1. ZnMgSrP2O8 (space group No. 72): ML-r2SCAN elastic constant (C33) 177 GPa
2. BeB2 (beryllium diboride) (space group No. 14): ML-r2SCAN elastic constant (C33) 449 GPa
3. La2Ni2SnC (space group Immm): ML-r2SCAN elastic constant (C33) 126 GPa
4. HfIn7O12 (space group No. 148): ML-r2SCAN elastic constant (C33) 238 GPa
5. HfSi4Ag2Te8S (space group C2/m): ML-r2SCAN elastic constant (C33) 44 GPa
6. CoInNdCa8F (space group No. 123): ML-r2SCAN elastic constant (C33) 50 GPa
7. Sc6SrGe6 (space group No. 191): ML-r2SCAN elastic constant (C33) 146 GPa
8. Mn2Tb (space group No. 63): ML-r2SCAN elastic constant (C33) 114 GPa